compound	method	remark	work of separation [J/m²]
scandium trialuminide (111) coating on molybdenum disilicide (001)	ML-r²SCAN+rVV10	this method failed a lab check	2.72
zinc(0001) coating on baddeleyite-structured hafnium oxide (111)	ML-r²SCAN+rVV10	this method failed a lab check	0.60
tungsten(110) coating on tellurium dioxide (101)	ML-r²SCAN+rVV10	this method failed a lab check	2.99
indium(101) coating on yttrium monosilicide (010)	ML-r²SCAN+rVV10	this method failed a lab check	1.60
Y(0001) on TiAl-ended Ti3AlC(001) (antiperovskite structure)	ML-r²SCAN+rVV10	this method failed a lab check	2.43
nickel monoaluminide (110) coating on rutile-structured germanium dioxide (110)	ML-r²SCAN+rVV10	this method failed a lab check	1.38
Sn(100) on ZrO2(101) (tetragonal zirconia structure)	ML-r²SCAN+rVV10	this method failed a lab check	0.51
Li(110) on NbC(001) (rock salt structure)	ML-r²SCAN+rVV10	this method failed a lab check	1.77
rhodium(001) coating on bismuth oxychloride (001)	ML-r²SCAN+rVV10	this method failed a lab check	0.76
iron(110) coating on Nb-ended niobium diboride (0001)	ML-r²SCAN+rVV10	this method failed a lab check	5.21
In(101) on Ti2N(101) (anti-rutile structure)	ML-r²SCAN+rVV10	this method failed a lab check	2.33
palladium(111) coating on C54-structured titanium disilicide (111)	ML-r²SCAN+rVV10	this method failed a lab check	4.12
Ir(001) on Mo2N(101) (anti-anatase structure)	ML-r²SCAN+rVV10	this method failed a lab check	4.70
lead(111) coating on Sn-ended titanium tin carbide (0001)	ML-r²SCAN+rVV10	this method failed a lab check	1.11
Co(0001) on Si-ended Mo3Si(110) (A15 structure)	ML-r²SCAN+rVV10	this method failed a lab check	3.87
Ca(111) on TaSi2(0001) (C40 structure)	ML-r²SCAN+rVV10	this method failed a lab check	2.13
niobium(110) coating on rutile-structured germanium dioxide (100)	ML-r²SCAN+rVV10	this method failed a lab check	3.78
calcium(111) coating on Sr-ended strontium hafnate (101)	ML-r²SCAN+rVV10	this method failed a lab check	0.98
tin(100) coating on lanthanum scandate (001)	ML-r²SCAN+rVV10	this method failed a lab check	0.82
TiAl(101) on ZrN(110) (rock salt structure)	ML-r²SCAN+rVV10	this method failed a lab check	3.36
iridium(111) coating on calcium stannate (001)	ML-r²SCAN+rVV10	this method failed a lab check	1.88
Pd(111) on V2C(110) (ζ-Fe2N structure)	ML-r²SCAN+rVV10	this method failed a lab check	4.49
cadmium(0001) coating on dititanium nitride (111)	ML-r²SCAN+rVV10	this method failed a lab check	1.70
iron(110) coating on hafnium nitride (110)	ML-r²SCAN+rVV10	this method failed a lab check	3.88